These calculated values have been blurred a little, so none is exact

approximate HSE06 gives substitutional Ca on the Hf site directly beside the F interstitial in monoclinic HfO2 (remark: Ca_Hf–F_i(-1) can rearrange into a lower defect; the host may rearrange around Ca_Hf–F_i(-1); Ca_Hf–F_i can rearrange into a lower defect) a thermodynamic charge transition level (-1/-3) from the valence band of 2.16 eV.